1. cubic ScAl₃(110) contact on c-BN(110): ML-r2SCAN+rVV10 with HSE06 band edges (remark: this method failed a lab check) Schottky barrier Φn 2.7 eV
2. a-As₀.₅₉Se₀.₄₁: ML-r2SCAN+rVV10 (remark: a learned potential made the glass) formation energy 0.0 eV per atom
3. Mn₈Sb (I4/mmm, no. 139): ML-r2SCAN intraband plasma frequency 3.2 eV
4. In2GaAlP4 (I-42m), (001) surface: ML-r2SCAN E_surf 1.1 J/m^2